Surrogate-model predictions for materials that may not exist (not simulated directly)

ML-r²SCAN+rVV10 predicts that Mo(110) bonded to Pd₂Si(112̄1) (remark: this method failed a lab check) has an ideal work of separation of 3.98 J/m².
ML-r²SCAN+rVV10 predicts that In(101) bonded to La₂SiO₅(1̄01) (remark: this method failed a lab check) has an ideal work of separation of 0.61 J/m².
ML-r²SCAN+rVV10 predicts that Bi(0001) bonded to Sn-ended SrSnO₃(010) (remark: this method failed a lab check) has an ideal work of separation of 0.60 J/m².
ML-r²SCAN+rVV10 gives CuPd(110) on KBr(110) (rock salt structure) (remark: this method failed a lab check) an ideal work of separation of 0.61 J/m².
ML-r²SCAN+rVV10 gives Os(0001) bonded to BaSO₄(100) (remark: this method failed a lab check) an ideal work of separation of 0.65 J/m².
ML-r²SCAN+rVV10 gives Al3Sc(111) on Ta-ended TaN(10−12) (tungsten carbide structure) (remark: this method failed a lab check) an ideal work of separation of 3.24 J/m².
ML-r²SCAN+rVV10 predicts that Os(0001) bonded to Nb₂C(011̄2) (remark: this method failed a lab check) has an ideal work of separation of 4.27 J/m².
ML-r²SCAN+rVV10 gives Fe(110) bonded to tetragonal zirconia-type HfO₂(001) (remark: this method failed a lab check) an ideal work of separation of 1.79 J/m².
ML-r²SCAN+rVV10 gives Sc(0001) bonded to WO₃(001) (remark: this method failed a lab check) an ideal work of separation of 4.36 J/m².
ML-r²SCAN+rVV10 predicts that Pt(111) bonded to NbB(111) (remark: this method failed a lab check) has an ideal work of separation of 4.84 J/m².
ML-r²SCAN+rVV10 predicts that Cd(0001) bonded to Na₂O(110) (remark: this method failed a lab check) has an ideal work of separation of 0.85 J/m².
ML-r²SCAN+rVV10 predicts that Cr(110) on IrSi(011) (MnP structure) (remark: this method failed a lab check) has an ideal work of separation of 4.07 J/m².
ML-r²SCAN+rVV10 gives Sr(111) bonded to IrO₂(100) (remark: this method failed a lab check) an ideal work of separation of 3.99 J/m².
ML-r²SCAN+rVV10 gives In(101) bonded to LiAlO₂(100) (remark: this method failed a lab check) an ideal work of separation of 0.36 J/m².
ML-r²SCAN+rVV10 predicts that Ag(001) on Al2SiO5(101) (andalusite structure) (remark: this method failed a lab check) has an ideal work of separation of 0.60 J/m².
ML-r²SCAN+rVV10 gives V(110) bonded to zinc blende-type BN(110) (remark: this method failed a lab check) an ideal work of separation of 3.52 J/m².
ML-r²SCAN+rVV10 predicts that Re(0001) bonded to YPO₄(100) (remark: this method failed a lab check) has an ideal work of separation of 0.92 J/m².
ML-r²SCAN+rVV10 gives Sb(0001) on CuAlO2(01−12) (delafossite structure) (remark: this method failed a lab check) an ideal work of separation of 0.45 J/m².
ML-r²SCAN+rVV10 predicts that Cu₃Au(111) bonded to Al-ended V₂AlC(0001) (remark: this method failed a lab check) has an ideal work of separation of 3.22 J/m².
ML-r²SCAN+rVV10 predicts that K(110) bonded to HfSiO₄(100) (remark: this method failed a lab check) has an ideal work of separation of 0.54 J/m².
ML-r²SCAN+rVV10 gives Ba(110) bonded to Pt₂Si(101) (remark: this method failed a lab check) an ideal work of separation of 2.38 J/m².
ML-r²SCAN+rVV10 predicts that Au(001) on Ca-ended CaTiO3(010) (orthorhombic perovskite structure) (remark: this method failed a lab check) has an ideal work of separation of 0.85 J/m².
ML-r²SCAN+rVV10 predicts that Cu₃Au(111) bonded to Ta₂O₅(110) (remark: this method failed a lab check) has an ideal work of separation of 0.95 J/m².
ML-r²SCAN+rVV10 gives Sc(0001) bonded to corundum-type Al₂O₃(112̄0) (remark: this method failed a lab check) an ideal work of separation of 2.51 J/m².
ML-r²SCAN+rVV10 gives Pd(001) bonded to CaO(110) (remark: this method failed a lab check) an ideal work of separation of 1.78 J/m².
ML-r²SCAN+rVV10 gives K(110) bonded to Ni₂B(101) (remark: this method failed a lab check) an ideal work of separation of 1.37 J/m².
ML-r²SCAN+rVV10 gives Al(111) bonded to Ti₂N(110) (remark: this method failed a lab check) an ideal work of separation of 2.97 J/m².
ML-r²SCAN+rVV10 predicts that K(110) bonded to Si-ended V₃Si(111) (remark: this method failed a lab check) has an ideal work of separation of 1.06 J/m².
ML-r²SCAN+rVV10 gives Sb(0001) on NiSi2(110) (fluorite structure) (remark: this method failed a lab check) an ideal work of separation of 0.74 J/m².
ML-r²SCAN+rVV10 predicts that Ir(111) on MoN(10−10) (δ-MoN structure) (remark: this method failed a lab check) has an ideal work of separation of 3.26 J/m².
ML-r²SCAN+rVV10 gives Al(001) on Ni2Si(100) (Co2Si structure) (remark: this method failed a lab check) an ideal work of separation of 3.30 J/m².
ML-r²SCAN+rVV10 predicts that La(111) bonded to LiNbO₃(112̄0) (remark: this method failed a lab check) has an ideal work of separation of 2.13 J/m².